Machine-learning estimates for possibly hypothetical materials (not first-principles results):

| crystal | space group | system | theory | remark | result |
|---|---|---|---|---|---|
| SrIn4Co4SiNi2 | Pnnm | - | ML-r²SCAN | - | estimated band gap 0.00 eV |
| Ba2Y2S5(11-3) surface | C2/m, No. 12 | - | ML-r2SCAN+rVV10 | - | IP 4.97 eV |
| In4Se3S | P63mc | interstitial H | ML-r2SCAN with HSE06 band edges | further charges may be stable | trap level Et − Ev (+/0) 0.95 eV |
| BeInPS | R3m | (11-20) surface, from the bulk band edges | ML-r²SCAN | - | IP 5.22 eV |
| a-Ti15Nb12.3Ba6O66.7 | - | - | ML-r2SCAN+rVV10 | a learned potential made the glass | Young modulus 79 GPa |
| Na2CuSbSe4 | I-42m | (110) surface | ML-r2SCAN+rVV10 | - | surface energy γ 0.33 J/m2 |
| Ca3Si2P4 | P21/c, No. 14 | - | ML-r²SCAN | - | mean linear CTE at 300 K 10.6 ppm/°C |
| RbAuBr5 | C2/c, No. 15 | - | ML-HSE06 | - | estimated band gap 0.66 eV |
| Cu3Al(001) [Pmmn]/AlF3(10-14) [R-3c] stack | - | - | ML-r2SCAN+rVV10 with HSE06 band edges | this method failed a lab check | ΦBn 3.08 eV |
| CuCdF4 | P-31m, No. 162 | - | ML-HSE06 | - | estimated band gap 4.78 eV |
| Ti7Sn2HgO19 | P-421m | - | ML-HSE06 | - | static k value 113 |
| a-Al22Ga18O60 | - | - | an ML model of a learned potential | - | density ρ 3.59 g/cc |
| Ba2LaSbO6 | C2/m, No. 12 | - | ML-r²SCAN | - | mean linear CTE at 300 K 7.9 ppm/°C |
| Ge2InP(010) surface | Cc, No. 9 | - | ML-r2SCAN+rVV10 | - | IP 4.94 eV |
| Sc4HgTe3 | P3 | - | ML-r2SCAN+rVV10 | - | elastic shear modulus 36.9 GPa |
| AlC(0001) surface | P-3, No. 147 | - | ML-LDA | - | surface energy γ 0.87 J/m2 |